Estimated by a model fitted to DFT

C_i [+4] in ZrSiO4 in I41/amd (zircon-type) was studied in surrogate HSE06, where its long-range migration barrier equals 1.89 eV.
Within ML-predicted HSE06, vacancy-mediated As_O (V_O partner) carrying total charge +1 in HfO2 in P21/c (monoclinic) is found to have a hopping barrier for long-range diffusion of 2.86 eV.
The nearest-neighbour pair of substitutional Ta on the Mo site and Mg occupying one Mo site in 2H-MoS2 in P63/mmc was studied in ML-HSE06 (remark: shallow levels aren't counted), where its charge transition level (0/-1) below the conduction band minimum equals 1.3 eV.
The +3 state of Ru atom at an interstitial site in ZrO2 (monoclinic) was studied in ML-estimated HSE06, where its migration enthalpy equals 3.22 eV.
Within ML-HSE06, the N_i defect directly beside Ga at an interstitial site in wurtzite GaN in P63mc (remark: shallow levels aren't counted) is found to have a position of the +2/0 level above the VBM of 2.44 eV.
Within estimated HSE06, the C interstitial, q = +4 in In2O3 (bixbyite) is found to have a diffusion barrier of 1.79 eV.
Within ML-estimated HSE06, interstitial N next to interstitial Ni in diamond cubic Si in Fd-3m is found to have a binding energy (positive if they attract) (N_i(0) + Ni_i(0) → N_i–Ni_i(0)) of 0.76 eV.
The Mo_Ge-Fe_i pair in germanium was studied in ML-HSE06, where its binding energy for Mo_Ge(+1) + Fe_i(+1) → Mo_Ge–Fe_i(+2) equals 0.25 eV.
Within ML-predicted hybrid DFT (HSE06), the N interstitial next to the vanadium interstitial in cubic Y2O3 in Ia-3 is found to have an E_bind (positive means attraction) for N_i²⁻ + vanadium_i¹⁺ -> (N_i–vanadium_i)¹⁻ of 1.79 eV.
A nearest-neighbor pair of a N interstitial and substitutional In on the Ga sublattice in β-Ga2O3 was studied in ML-HSE06 (remark: shallow levels aren't counted), where its 0/-1 thermodynamic level below the CBM equals 1.42 eV.
Within estimated HSE06, W substituting for In directly beside an extra C atom between lattice sites in zinc-blende InP in F-43m (remark: shallow levels aren't counted) is found to have a (0/-1) level measured from the valence band maximum of 1.3 eV.
An interstitial N atom paired with the Mg-on-Sr substitution at nearest-neighbour distance in tetragonal SrTiO3 in I4/mcm was studied in ML-estimated HSE06, where its binding energy (attraction positive) for Mg_Sr(0) + N_i(-1) → Mg_Sr–N_i(-1) equals 0.36 eV.
The V_C-Ni_i pair in 3C-SiC in F-43m was studied in estimated HSE06, where its complex binding energy, v_C(+2) + Ni_i(0) → v_C–Ni_i(+2) equals 1.18 eV.
The Ge_C-V_C pair in TaC (rock-salt) was studied in estimated r2SCAN, where its diffusion barrier equals 4.23 eV.
Within surrogate HSE06, substitutional Be on the Ce sublattice next to a Li atom occupying a Ce site in ceria (CeO2) in Fm-3m is found to have a charge-conserving binding energy for Be_Ce(0) + Li_Ce(+1) → Be_Ce–Li_Ce(+1) of 1.37 eV.
Interstitially diffusing W in the +1 charge state in AlAs (zinc-blende) was studied in surrogate r2SCAN, where its diffusion barrier equals 1.36 eV.
Within ML-estimated HSE06, a nearest-neighbor pair of C replacing an O atom and Ag in place of one Al atom in α-Al2O3 (remark: shallow levels aren't counted) is found to have a ε(+3/+2) above the valence band maximum of 1.71 eV.
Within ML-DFT-HSE06, a vanadium interstitial defect adjacent to Mg substituting for Si in alpha-quartz SiO$_2$ is found to have a binding energy E$_b$ for Mg$_{\mathrm{Si}}^{2-}$ + vanadium$_{\mathrm{i}}^{2+}$ ⇌ (Mg$_{\mathrm{Si}}$–vanadium$_{\mathrm{i}}$)$^{0}$ (> 0 is attractive) of 3.85 eV.
Within estimated HSE06, the Te_O-Fe_i complex in wurtzite ZnO in P63mc is found to have a binding energy with the Fermi level at the conduction band's bottom of 0.16 eV.
Ga on the Zn sublattice with Se substituting for O as its nearest neighbour in InGaZnO4 in P2/m (an ordered alloy) was studied in ML-HSE06, where its fixed-charge binding energy (q = +1) equals 0.07 eV.
Ga occupying one Ti site and Ca substituting for Ti on neighbouring sites in rutile TiO2 was studied in ML-estimated HSE06 (remark: shallow levels aren't counted), where its (-1/-3) level measured from the valence band maximum equals 0.77 eV.
The nitrogen vacancy next to interstitial copper in BN in F-43m was studied in estimated HSE06 (remark: shallow levels aren't counted), where its +3/+2 level relative to the VBM equals 0.21 eV.
Within ML-estimated HSE06, Mn at a site normally held by Al immediately neighbouring substitutional Fe on the Al site in wurtzite AlN in P63mc (remark: shallow levels aren't counted) is found to have a ε(+1/0) − E_V of 1.31 eV.
Interstitial C next to interstitial Co in rock-salt MgO was studied in ML-HSE06 (remark: shallow levels aren't counted), where its E(0/-1) − E_VBM equals 4.73 eV.